{"formula": "NaIn₂AlF₆", "sg": "Fm-3m, No. 225", "xc": "ML-r2SCANh", "ion-clamped dielectric constant": 3.07}
{"formula": "CdBeSn₂As₄", "sg": "I-4, No. 82", "case": "point defect V_Be, growth conditions most conducive to defect formation", "xc": "ML-r2SCAN+rVV10 with HSE06 band edges", "remark": "further charges may be stable", "formation energy with the Fermi level at midgap [eV]": 1.14}
{"formula": "Al2BP3O12", "sg": "F222", "case": "(013) surface, from the bulk band edges", "xc": "ML-hybrid DFT (HSE06)", "VBM depth below vacuum [eV]": 9.86}
{"formula": "Rb₃SbO₄(111) slab", "sg": "Pnma, No. 62", "case": "from the bulk band edges", "xc": "ML-DFT (r2SCAN)", "VBM depth below vacuum [eV]": 4.30}
{"formula": "AgCuPO4", "sg": "P21/c", "case": "(001) surface", "xc": "ML-DFT (r2SCAN)", "VBM depth below vacuum [eV]": 6.21}
{"formula": "amorphous SiO₂/HfO₂ with a mixed-oxide dipole layer (75% Ac, 25% P)", "xc": "ML-DFT (r2SCAN)", "remark": "a learned potential made the glass; this method failed a lab check; the HfO2 is largely crystalline", "gate threshold voltage shift [V]": -0.564}
{"formula": "YSe/AlGaSb₂(001) interface", "xc": "ML-DFT (r2SCAN)", "interfacial energy per unit area (γ_int) [J m-2]": -0.03}
{"formula": "GaAlV₄O₈", "sg": "Pnma, No. 62", "xc": "ML-r2SCAN+U", "heat of formation [eV/atom]": -2.52}
{"formula": "amorphous Sb80Ta20 oxide", "xc": "ML-r2SCAN+rVV10", "remark": "a learned potential made the glass", "energy of formation ΔEf [eV/atom]": -1.75}
{"formula": "Cs₆BaF₈(0001) slab", "sg": "R-3, No. 148", "xc": "ML-r2SCAN+rVV10", "VBM depth below vacuum [eV]": 5.52}
{"formula": "Na2CuScF7", "sg": "Pnma", "xc": "ML-DFT (r2SCAN)", "estimated Eg [eV]": 1.46}
{"formula": "monolayer InSe on a graphite electrode", "xc": "ML-r2SCAN+rVV10", "Wad (unrelaxed) [J m-2]": 0.26}
{"formula": "Co₄Ni₃Ir₃", "sg": "P1, No. 1", "xc": "ML-DFT (r2SCAN)", "heat of formation [eV/atom]": 0.04}
{"formula": "bilayer Bi₃TeI₇", "xc": "ML-r2SCAN+rVV10", "remark": "this method failed a lab check", "work of separation [J m-2]": 0.206}
{"formula": "Ag₃Al(PO₄)₂", "sg": "P2₁, No. 4", "xc": "ML-hybrid DFT (HSE06)", "estimated Eg [eV]": 3.31}
{"formula": "Ba₃Au₄In₇(2-1-16) slab", "sg": "R-3, No. 148", "xc": "an ML model of the study of adsorption in HSE06 (starting from r2SCAN+rVV10's structures)", "E_ads of CO (HSE06) [eV]": -0.45}